## a-Tm0.9Zn0.1O1.9 on top of GaN
ML-r2SCAN with hybrid band edges results
remark: a learned potential made the glass; this method failed a lab check; 4f levels left out
electron barrier: 1.44 eV

## a-Sc0.7Ti0.3O1.41N0.16 on top of 4H-SiC
ML-r2SCAN with hybrid band edges results
remark: a learned potential made the glass; this method failed a lab check
electron barrier: -0.11 eV

## amorphous Hf2Al2O7 on Ga2AsSb
ML-r2SCAN with hybrid band edges results
remark: a learned potential made the glass; this method failed a lab check
electron barrier: 2.74 eV

## a-GaLaO3 on top of 4H-SiC
ML-r2SCAN with hybrid band edges results
remark: a learned potential made the glass; this method failed a lab check
electron barrier: 0.05 eV

## a-Mg0.8Sc0.2O0.94N0.1 on top of Si3Ge
ML-r2SCAN with hybrid band edges results
remark: a learned potential made the glass; this method failed a lab check
electron barrier: 1.56 eV

## a-Be0.8Y0.2O1.1 on top of SiGe3
ML-r2SCAN with hybrid band edges results
remark: a learned potential made the glass; this method failed a lab check
electron barrier: 3.22 eV

## a-Al0.9Ca0.1O1.45 on top of 4H-SiC
ML-r2SCAN with hybrid band edges results
remark: a learned potential made the glass; this method failed a lab check
electron barrier: 0.91 eV

## a-Sn0.6Ti0.4O2 on top of Ge
ML-r2SCAN with hybrid band edges results
remark: a learned potential made the glass; this method failed a lab check
electron barrier: 0.52 eV

## amorphous Ti2Y2O7 on monolayer WSe2
ML-r2SCAN with hybrid band edges results
remark: a learned potential made the glass; this method failed a lab check
electron barrier: 1.28 eV

## a-Al0.6Mg0.4O1.3 on top of 4H-SiC
ML-r2SCAN with hybrid band edges results
remark: a learned potential made the glass; this method failed a lab check
electron barrier: 0.69 eV

## amorphous Si0.8Sm0.2O1.9 on 4H-SiC
ML-r2SCAN with hybrid band edges results
remark: a learned potential made the glass; this method failed a lab check; 4f levels left out
electron barrier: 2.39 eV

## a-Nb0.8Dy0.2O2.3 on top of GaN
ML-r2SCAN with hybrid band edges results
remark: a learned potential made the glass; this method failed a lab check; 4f levels left out
electron barrier: 0.93 eV

## a-Nd0.6Er0.4O1.5 on top of 4H-SiC
ML-r2SCAN with hybrid band edges results
remark: a learned potential made the glass; this method failed a lab check; 4f levels left out
electron barrier: -0.20 eV

## a-Sc0.6Al0.4O1.5 on top of InAs
ML-r2SCAN with hybrid band edges results
remark: a learned potential made the glass; this method failed a lab check
electron barrier: 3.57 eV

## amorphous Hf0.7Y0.3O1.85 on InGaAs2
ML-r2SCAN with hybrid band edges results
remark: a learned potential made the glass; this method failed a lab check
electron barrier: 2.86 eV

## a-Al0.8Hf0.2O1.6 on top of single-layer WS2
ML-r2SCAN with hybrid band edges results
remark: a learned potential made the glass; this method failed a lab check
electron barrier: 1.93 eV

## a-Al0.6Ge0.4O1.7 on top of single-layer MoS2
ML-r2SCAN with hybrid band edges results
remark: a learned potential made the glass; this method failed a lab check
electron barrier: 1.28 eV

## amorphous Zr0.9La0.1O1.42N0.35 on 4H-SiC
ML-r2SCAN with hybrid band edges results
remark: a learned potential made the glass; this method failed a lab check
electron barrier: -0.13 eV

## a-La0.8Hf0.2O1.6 on top of Ge
ML-r2SCAN with hybrid band edges, after melting in r2SCAN results
remark: this method failed a lab check
electron barrier: 2.82 eV

## a-Ho2Zr2O7 on top of GaN
ML-r2SCAN with hybrid band edges results
remark: a learned potential made the glass; this method failed a lab check; 4f levels left out
electron barrier: 1.47 eV

## a-Sc0.8Ta0.2O1.7 on top of single-layer MoSe2
ML-r2SCAN with hybrid band edges results
remark: a learned potential made the glass; this method failed a lab check
electron barrier: 1.95 eV

## amorphous Ta0.8Hf0.2O2.4 on Ge
ML-r2SCAN with hybrid band edges results
remark: a learned potential made the glass; this method failed a lab check
electron barrier: 1.77 eV

## a-Sr0.6Ti0.4O1.4 on top of GaN
ML-r2SCAN with hybrid band edges results
remark: a learned potential made the glass; this method failed a lab check
electron barrier: 1.79 eV

## a-SiO1.22N0.52 on top of single-layer MoS2
ML-r2SCAN with hybrid band edges results
remark: a learned potential made the glass; this method failed a lab check
electron barrier: 2.70 eV